ML-HSE06 gives HfSc₂CoO₆ [Ibca, no. 73] an estimated band gap of 4.36 eV. ML-HSE06 predicts that Ba2Al2O5 [P4/mmm] has an estimated band gap of 2.80 eV. ML-HSE06 predicts that KBeF3 [R3m] has an estimated band gap of 9.97 eV. ML-HSE06 gives C₁₃H₁₆N₂O [P1̄, no. 2] an estimated band gap of 4.02 eV. ML-HSE06 gives Na4Cu2BiSb [Amm2] an estimated band gap of 0.99 eV. ML-HSE06 predicts that Tl₄SCl₆ [P6₃mc, no. 186] has an estimated band gap of 2.82 eV. ML-HSE06 gives NaEuSe2S6 [P-1] an estimated band gap of 0.28 eV. ML-DD-r2SCANH with spin-orbit coupling predicts that Cu₃PSe₃S [Cm, no. 8] has an estimated band gap of 0.96 eV.